* In0.5Al0.0625Ga0.4375As/Al0.5625Ga0.4375As0.25Sb0.75 heterojunction, pseudomorphic on GaSb(001): ML-HSE06 + spin-orbit coupling (remark: this method failed a lab check) hole barrier from the first layer into the second -0.14 eV
* Al0.625Ga0.375Sb/In0.3125Al0.6875As0.75Sb0.25 on InAs(001): ML-HSE06 + spin-orbit coupling (remark: this method failed a lab check) hole barrier from the first layer into the second 0.35 eV
* Ge0.9375Si0.0625/Si0.875Ge0.09375Sn0.03125 heterojunction, pseudomorphic on Si0.72Ge0.28(001): ML-HSE06 + spin-orbit coupling (remark: this method failed a lab check) hole barrier from the first layer into the second 0.74 eV
* GaN/In0.25Al0.125Ga0.625N heterojunction, pseudomorphic on InN(10−10): ML-HSE06 + spin-orbit coupling (remark: this method failed a lab check) hole barrier from the first layer into the second 0.03 eV
* CdTe/Al0.375In0.625As heterojunction, pseudomorphic on InP(110): ML-HSE06 + spin-orbit coupling (remark: this method failed a lab check) hole barrier from the first layer into the second 0.53 eV
* In0.625Al0.1875Ga0.1875P/Al0.6875In0.3125As heterojunction, pseudomorphic on Zn0.125Cd0.875Se(001): ML-HSE06 + spin-orbit coupling (remark: this method failed a lab check) hole barrier from the first layer into the second -0.10 eV
* Al0.75Ga0.25P0.8125Sb0.1875/Ge heterojunction, pseudomorphic on Si0.5Ge0.5(110): ML-HSE06 + spin-orbit coupling (remark: this method failed a lab check) hole barrier from the first layer into the second -1.11 eV
* Ga0.5In0.5As/Ga0.25In0.75P heterojunction, pseudomorphic on GaAs(110): ML-HSE06 + spin-orbit coupling (remark: this method failed a lab check) hole barrier from the first layer into the second 0.55 eV
* GaSb/Al0.5625In0.4375As heterojunction, pseudomorphic on GaSb(001): ML-HSE06 + spin-orbit coupling (remark: this method failed a lab check) hole barrier from the first layer into the second 0.70 eV
* In0.125Ga0.875P/In0.3125Ga0.6875P on GaAs(001): ML-HSE06 + spin-orbit coupling (remark: this method failed a lab check) hole barrier from the first layer into the second 0.08 eV
* Cd0.8125Mg0.1875S0.125Te0.875/Hg0.0625Cd0.4375Mg0.5Te heterojunction, pseudomorphic on Zn0.0625Mg0.9375Te(001): ML-HSE06 + spin-orbit coupling (remark: this method failed a lab check) hole barrier from the first layer into the second 0.11 eV
* Ga0.375In0.625As/Cd0.5625Mg0.4375S0.25Se0.75 heterojunction, pseudomorphic on GaAs(001): ML-HSE06 + spin-orbit coupling (remark: this method failed a lab check) hole barrier from the first layer into the second 1.38 eV